A neutral Ta vacancy in tetragonal LaTaGe [P4/nmm] (Ta-rich) was studied in ML-DFT (r2SCAN), where its change in net magnetic moment equals -0.94 μ_B.